Learned estimates of DFT results (not first-principles results).

amorphous Si58Ta29Co13 oxide
functional: ML-r2SCAN+rVV10
remark: a learned potential made the glass
mass per unit volume: 4.14 g/cm³

Al31Ge29Sb14Te26 glass
functional: ML-r²SCAN
remark: a learned potential made the glass
static dielectric constant: 19.3

Sr0.5Ca0.5Zr0.5Ti0.5O3/PbZrO3 on NdScO3(001)
functional: an ML model of a dielectric-dependent hybrid+SOC
remark: this method failed a lab check
valence band discontinuity ΔEv (positive if higher in Sr0.5Ca0.5Zr0.5Ti0.5O3): -1.08 eV

ordered TlAs0.25P0.75 (I-42m, #121)
functional: ML-DD-RSH-CAM with spin-orbit coupling
estimated energy gap: 0.00 eV

YGa2/AlAs(110) stack
functional: ML-r²SCAN
interfacial energy σ: 0.38 J/m²

AgZnAlSe3 (I-42d, #122)
functional: ML-r²SCAN
electronic part of the relative permittivity at the r²SCAN level: 6.25

Sr2TiO4 (I4/mmm), interstitial H
functional: ML-HSE06
remark: further charges may be stable
donor level (+/0) above Ev: 3.45 eV

CaY2Sn2SbRu (P-6m2, #187)
functional: ML-r²SCAN
incompressibility: 70 GPa